Crystal & Space group & Theory & Average electron effective mass [m_0] \\
\hline
rhombohedral Rh₃AgK₂F₁₂ & No. 166 & ML-r²SCAN & 5 \\
triclinic C₉H₁₀ClFO₂S & No. 2 & ML-r²SCAN & 6 \\
orthorhombic TiMnSr₂S₅ & No. 36 & ML-r²SCAN & 1.3 \\
CaGa2Cl8 & C2/m & ML-r2SCAN+rVV10 & 0.7 \\
orthorhombic ScInBa₂Si₂O₉ & No. 65 & ML-r²SCAN & 0.5 \\
monoclinic CsHICl & No. 6 & ML-r2SCAN+rVV10 & 0.4 \\
trigonal Nb₃OCl₇ & No. 156 & ML-r2SCAN+rVV10 & 5 \\
orthorhombic ScYO₃ & No. 62 & ML-r²SCAN & 2.5 \\
Ba(BH4)2 & Pbcn & ML-r²SCAN & 1.0 \\
Fr2TaCl6 & Fm-3m & ML-r2SCAN+rVV10 & 5 \\
C4H5SeN2O4 & P21/c & ML-r2SCAN+rVV10 & 6 \\
monoclinic BaMn₃P₄O₁₄ & No. 14 & ML-r2SCAN+U & 0.5 \\
trigonal NiRhBaO₆ & No. 149 & ML-r²SCAN & 8 \\
tetragonal Sn₃Mn₂O₅ & No. 82 & ML-r2SCAN+rVV10 & 0.6 \\
triclinic Sn₄Tl₂Al₂TeP₄S₁₅ & No. 2 & ML-r2SCAN+rVV10 & 1.2 \\
monoclinic C₁₄H₁₈CoN₁₂O₈ & No. 12 & ML-r2SCAN+rVV10 & 17 \\